# A fitted model's guesses for possibly hypothetical materials (not simulated directly)

SnCa2SiO4IBr (#2) | ML-HSE06 hybrid DFT | predicted bandgap energy: 4.3 eV
Mo7Ac7O30 (#148), (11-20) face | ML-r²SCAN+U | E_vac − E_VBM: 4.8 eV